Estimates from a network trained on simulations for real and hypothetical materials.

Task: estimate the ML-r²SCAN+U and PBEsol+U result for the calcium chromium tin oxide Ca2CrSnO6 [I4/mmm, No. 139].
Answer: electronic dielectric constant 6.33

Q: What does ML-r²SCAN give for NaNbWO6 [Cc]?
A: The high-frequency dielectric constant ε_∞ (r2SCAN) is 4.61.

Q: What does ML-PBEsol+U give for Ti3CrO6 [R3]?
A: The electronic dielectric constant is 9.1.

Q: What does ML-r²SCAN give for WNiBiNaO6 [P21, No. 4]?
A: The electronic dielectric constant is 5.27.